Surrogate-model predictions

{"formula": "hafnon, HfSiO4", "case": "vacancy-assisted C on O sites (with V_O) [+2]", "xc": "estimated r2SCAN", "energy barrier for diffusion (excluding formation) [eV]": 2.3}
{"formula": "C", "sg": "Fd-3m", "case": "As_i(+1), diamond-cubic", "xc": "ML-HSE06", "activation energy for migration [eV]": 4.45}
{"formula": "AlN", "sg": "P63mc", "case": "Hf migration by the interstitial mechanism, wurtzite, charge +4", "xc": "ML-predicted r2SCAN", "hopping barrier for long-range diffusion [eV]": 2}
{"formula": "LiTaO3", "sg": "R3c", "case": "interstitial H diffusion, rhombohedral, charge -1", "xc": "ML-r2SCAN", "activation energy for migration [eV]": 0.76}
{"formula": "HfO2", "case": "interstitial Te atom carrying total charge 0, polar orthorhombic", "xc": "estimated r2SCAN", "migration barrier [eV]": 1.14}
{"formula": "quartz-type GeO2", "case": "Mo in interstitial configuration in charge state +2", "xc": "surrogate r2SCAN", "diffusion barrier [eV]": 1.14}
{"formula": "SnO", "case": "interstitial S, q = 0, tetragonal", "xc": "surrogate r2SCAN", "migration energy [eV]": 0.84}
{"formula": "Sc2O3", "sg": "Ia-3", "case": "Ge migration by the interstitial mechanism, bixbyite, charge +2", "xc": "estimated HSE06", "migration barrier [eV]": 1.72}
{"formula": "SiC", "case": "+3 state of vacancy-mediated Lu_Si (V_Si partner), 4H", "xc": "surrogate HSE06", "diffusion barrier [eV]": 5.02}
{"formula": "MoS2", "sg": "P63/mmc", "case": "Bi on interstitial sites [-1], bulk 2H", "xc": "ML-HSE06", "migration barrier [eV]": 1.24}
{"formula": "SiO2", "sg": "P3221", "case": "C_O-V_O pair in charge state +2, α-quartz", "xc": "surrogate r2SCAN", "rate-limiting migration barrier [eV]": 3.38}
{"formula": "Pt", "sg": "Fm-3m", "case": "vacancy-assisted Bi on Pt sites (with V_Pt), fcc", "xc": "ML-r2SCAN", "activation energy for migration [eV]": 1.81}
{"formula": "CdTe", "case": "Cd-site Si with an adjacent Cd vacancy, q = -2, zinc-blende", "xc": "surrogate r2SCAN", "activation energy for migration [eV]": 1.75}
{"formula": "Al2O3", "sg": "R-3c", "case": "Zn_Al-V_Al pair carrying total charge -3, corundum", "xc": "ML-predicted r2SCAN", "diffusion barrier [eV]": 2.41}